Machine-learning estimates, not calculations

NiTe2 (0001) (P-3m1)/Nb3Sn (111) (Pm-3n); estimated r2SCAN+rVV10; interfacial work of separation 2.41 J/m^2